Calculated results with some random noise added

crystal, case, theory, remark, "complex binding energy, S_C(+2) + v_Si(-1) → S_C–v_Si(+1) [eV]"
4H-SiC, S on C's site next to a vacancy of Si, approximate HSE06, S_C–v_Si can rearrange into a lower defect; v_Si can rearrange into a lower defect, 3.66